# Machine-learning estimates for known or invented materials (not first-principles results)

compound & functional & remark & work of separation [J m⁻²] \\
\hline
Ta (110) deposited on rutile-structured RuO$_{2}$ (110) & ML-r2SCAN+rVV10 & this method failed a lab check & 5.01 \\